Estimated by a model fitted to DFT

Within estimated HSE06, the carbon-yttrium pair (C_N–Y_Ga) in GaN (gallium(III) nitride) (remark: shallow levels aren't counted) is found to have a transition level above valence band (+3/0) of 0.31 eV.
The magnesium-oxygen pair (Mg_Ge–O_i) in Ge (germanium) was studied in ML-HSE06 (remark: shallow levels aren't counted), where its transition level below conduction band (0/-2) equals 0.65 eV.
Within ML-predicted HSE06, a complex of substitutional nitrogen on the oxygen site and an interstitial vanadium atom in alpha-quartz silicon dioxide (P3_221) is found to have a binding energy (positive if they attract) (N_O(0) + vanadium_i(+1) → N_O–vanadium_i(+1)) of 3.03 eV.
Within ML-predicted HSE06, the iron-hydrogen pair (Fe_W–H_i) in 2H-tungsten disulphide is found to have a binding energy (positive if they attract) (Fermi level at the conduction band's bottom) of 0.79 eV.
Oxygen-vacancy-assisted migration of oxygen-site tellurium in corundum aluminum oxide (charge state 0) was studied in surrogate r2SCAN, where its migration barrier equals 4.92 eV.
Within ML-predicted r2SCAN, interstitial chromium (Cr_i) diffusion in rutile stannic oxide (charge state +1) is found to have a migration barrier of 0.48 eV.
The bismuth-cobalt pair (Bi_Si–Co_i) in Si (silicon) was studied in ML-estimated HSE06, where its binding energy (positive if they attract) (between neutral defects) equals 0.24 eV.
As on Si's site next to Zn on C's site in 4H-SiC (P63mc) was studied in ML-predicted HSE06, where its binding energy (positive if they attract) (Fermi level at the conduction band's bottom) equals 1.64 eV.
Within estimated HSE06, the silicon-sodium pair (Si_Al–Na_i) in AlAs (aluminum arsenide) is found to have a binding energy (positive if they attract) (between neutral defects) of 0.12 eV.
Within ML-predicted HSE06, the arsenic-fluorine pair (As_O–F_O) in o-hafnia (Pca2_1) is found to have a binding energy (positive if they attract) (As_O(+3) + F_O(+1) → As_O–F_O(+4)) of -0.22 eV.
Interstitial gold (Au_i) diffusion in ordered ferroelectric Hf0.5Zr0.5O2 (charge state +1) was studied in ML-predicted r2SCAN, where its migration barrier equals 1.25 eV.
Within estimated HSE06, the manganese-nickel pair (Mn_i–Ni_i) in cubic calcium fluoride is found to have a binding energy (positive if they attract) (Mn_i(-1) + Ni_i(-1) → Mn_i–Ni_i(-2)) of 0.07 eV.
The platinum-vacancy pair (Pt_C–V_C) in C (carbon) (Fd-3m) was studied in ML-predicted HSE06, where its binding energy (positive if they attract) (Pt_C(0) + v_C(-1) → Pt_C–v_C(-1)) equals 9.05 eV.
Within surrogate HSE06, the antimony-lithium pair (Sb_Ga–Li_i) in β-gallium(III) oxide (C2/m) (remark: shallow levels aren't counted) is found to have a transition level above valence band (+3/+1) of 2.97 eV.
The potassium-vacancy pair (K_Al–V_N) in AlN (aluminum nitride) was studied in ML-predicted HSE06 (remark: shallow levels aren't counted), where its transition level above valence band (+3/+2) equals 0.3 eV.
Within ML-predicted HSE06, the beryllium-tantalum pair (Be_In–Ta_In) in InP (indium(III) phosphide) (remark: shallow levels aren't counted) is found to have a transition level above valence band (+1/0) of 1.23 eV.